Estimates for ideal, clean interfaces

surrogate r2SCAN+rVV10 gives a TiW(111) [bcc (111)]/AlN(0001)A stack (remark: this method failed a lab check: work of separation) an ideal work of separation (W_sep) of 4.6 J/m².